Approximate values: calculated results with some random noise added.

The approximate r2SCAN value of the pairing energy ((Ge$_\text{La}$–N$_\text{O}$)$^{2+}$ from Ge$_\text{La}^{1+}$ + N$_\text{O}^{1+}$, positive if bound) for a N$_\text{O}$-Ge$_\text{La}$ pair in hexagonal La$_2$O$_3$ (P-3m1) (remark: the host may rearrange around N_O(+1)) is about 1.3 eV.
Question: For a Li$_\text{i}$-V$_\text{Ge}$ pair in diamond-cubic Ge (Fd-3m) (remark: the atom fills the vacancy), what is the pairing energy (Fermi energy at mid-gap, positive if bound) in approximate HSE06? Answer: 0.72 eV.
The short answer is that the approximate HSE06 pairing energy ((N$_\text{O}$–Zn$_\text{In}$)$^{3+}$ from N$_\text{O}^{4+}$ + Zn$_\text{In}^{1-}$, positive if bound) for a Zn$_\text{In}$-N$_\text{O}$ pair in bixbyite In$_2$O$_3$ (Ia-3) is about 2.71 eV.
This section concerns a P$_\text{N}$-Ca$_\text{Ga}$ pair in wurtzite GaN (remark: Ca_Ga–P_N can rearrange into a lower defect), whose pairing energy ((Ca$_\text{Ga}$–P$_\text{N}$)$^{1-}$ from Ca$_\text{Ga}^{1-}$ + P$_\text{N}^{0}$, positive if bound) in approximate HSE06 is -0.7 eV.
System: a P$_\text{Si}$-B$_\text{Si}$ pair in beta-Si$_3$N$_4$ (P6$_3$/m); functional: approximate PBE0; pairing energy ((B$_\text{Si}$–P$_\text{Si}$)$^{2-}$ from B$_\text{Si}^{1-}$ + P$_\text{Si}^{1-}$, positive if bound): about -0.24 eV.
Within approximate r2SCAN, the pairing energy ((B$_\text{Al}$–Li$_\text{Al}$)$^{1-}$ from B$_\text{Al}^{0}$ + Li$_\text{Al}^{1-}$, positive if bound) for a Li$_\text{Al}$-B$_\text{Al}$ pair in wurtzite AlN (P6$_3$mc) comes to about 0.4 eV.
At the approximate r2SCAN level, the pairing energy ((Ga$_\text{Sn}$–V$_\text{O}$)$^{1+}$ from Ga$_\text{Sn}^{1-}$ + V$_\text{O}^{2+}$, positive if bound) for Ga on Sn's site next to a vacancy of O in rutile SnO2 (P42/mnm) is 1.3 eV.
The approximate PBE0 number for the pairing energy ((Ge$_\text{Al}$–V$_\text{O}$)$^{3+}$ from Ge$_\text{Al}^{1+}$ + V$_\text{O}^{2+}$, positive if bound) of Ge on Al's site next to a vacancy of O in alpha-Al2O3 (R-3c) (remark: Ge_Al–v_O can rearrange into a lower defect) is -1.14 eV.
If approximate PBE0 is used for a N$_\text{i}$-Ta$_\text{Hf}$ pair in monoclinic HfO$_2$ (P2$_1$/c) (remark: Ta_Hf–N_i can rearrange into a lower defect; N_i(-3) can rearrange into a lower defect; the host may rearrange around N_i(-3); N_i can rearrange into a lower defect), the resulting pairing energy ((Ta$_\text{Hf}$–N$_\text{i}$)$^{3-}$ from Ta$_\text{Hf}^{0}$ + N$_\text{i}^{3-}$, positive if bound) is 0.31 eV.
What does approximate HSE06 give for the pairing energy ((Si$_\text{Al}$–V$_\text{Al}$)$^{1+}$ from Si$_\text{Al}^{1+}$ + V$_\text{Al}^{0}$, positive if bound) of a V$_\text{Al}$-Si$_\text{Al}$ pair in 2H-AlN (remark: v_Al can rearrange into a lower defect)? about 0.65 eV.
Entry for a F$_\text{i}$-Zn$_\text{Si}$ pair in diamond cubic Si: approximate HSE06 pairing energy (Fermi energy at mid-gap, positive if bound) = 1.18 eV.
Note on an As$_\text{Ga}$-As$_\text{Ga}$ pair in zinc-blende GaAs (F-43m): pairing energy ((As$_\text{Ga}$–As$_\text{Ga}$)$^{3+}$ from As$_\text{Ga}^{1+}$ + As$_\text{Ga}^{2+}$, positive if bound) with approximate r2SCAN is about -0.47 eV.
The predicted pairing energy ((Zn$_\text{Ga}$–V$_\text{O}$)$^{1-}$ from Zn$_\text{Ga}^{1-}$ + V$_\text{O}^{0}$, positive if bound) for Zn on Ga's site next to a vacancy of O in β-Ga2O3 (C2/m), using approximate r2SCAN, is about 0.33 eV.
The approximate r2SCAN prediction for the pairing energy ((C$_\text{O}$–Sc$_\text{Hf}$)$^{1-}$ from C$_\text{O}^{0}$ + Sc$_\text{Hf}^{1-}$, positive if bound) of a Sc$_\text{Hf}$-C$_\text{O}$ pair in ordered Hf$_{0.5}$Zr$_{0.5}$O$_2$ (Pc, ordered mixed crystal) is about 0.20 eV.
This section concerns an Y$_\text{Hf}$-Sr$_\text{Hf}$ pair in monoclinic HfO$_2$, whose pairing energy ((Sr$_\text{Hf}$–Y$_\text{Hf}$)$^{3-}$ from Sr$_\text{Hf}^{2-}$ + Y$_\text{Hf}^{1-}$, positive if bound) in approximate HSE06 is 0.2 eV.
Q: What is the approximate r2SCAN pairing energy ((O$_\text{C}$–F$_\text{i}$)$^{1+}$ from O$_\text{C}^{2+}$ + F$_\text{i}^{1-}$, positive if bound) for O on C's site next to interstitial F in 4H-SiC (P63mc)? A: 3.14 eV.
The approximate PBE0 prediction for the pairing energy ((F$_\text{O}$–Mg$_\text{Al}$)$^{2+}$ from F$_\text{O}^{1+}$ + Mg$_\text{Al}^{1+}$, positive if bound) of a Mg$_\text{Al}$-F$_\text{O}$ pair in rhombohedral LaAlO$_3$ is 0.26 eV.
The approximate r2SCAN number for the pairing energy ((La$_\text{Hf}$–Sn$_\text{Hf}$)$^{1-}$ from La$_\text{Hf}^{1-}$ + Sn$_\text{Hf}^{0}$, positive if bound) of a Sn$_\text{Hf}$-La$_\text{Hf}$ pair in monoclinic HfO$_2$ (P2$_1$/c) is about 0.42 eV.
